Properties predicted by machine learning for known or invented materials

Formula; Symmetry; Case; Method; VBM depth below vacuum [eV]
ordered K0.5Na0.5BiTi2O6(111) surface; Amm2; from the bulk band edges; ML-HSE; 6.62